Surrogate-model predictions

bct In (101) deposited on B3 AlSb (110); ML-r2SCAN+rVV10 (remark: this method failed a lab check: work of separation); work of separation 0.74 J/m²
monoclinic Ni5Ge3 (100) deposited on hexagonal AuSn (10-11); ML-r2SCAN+rVV10; work of separation 2.4 J/m²